Estimates, from a fitted model

# ML-estimated volume per atom [Å³/atom]; ML-estimated incompressibility [gigapascals]; ML-estimated formation enthalpy [eV/atom]
KBa6O3Cl3H4S, 23.0 34.8 -2.17
Ta1.5O0.5Te3, 25.8 38.7 -0.64
Ca12Y2Ti2Ge2O23, 13.39 111 -3.25
BaY6Ge7O24, 13.89 123 -2.91
Li2H3CO4F, 9.41 28.0 -1.73
K3Fe2Br9, 30.2 15.8 -1.30
ErOs2Nb2, 18.08 192 -0.29
Ni0.2BPt2.8, 12.91 267 -0.21
YGe3O9, 12.70 142 -2.32
La3HfTa3Se9N2, 22.4 74 -1.55
RbNdCO4, 15.09 67 -2.65
C9H9Br2CuAs2, 13.39 11.6 0.05
Sr2CdFe2CuF14, 13.27 60 -2.92
Tb2Pd2Rh, 19.55 116 -0.89
HgTePS2 (C2/m, no. 12), 26.1 22.5 -0.22
KCuAsO4, 14.91 43.4 -1.54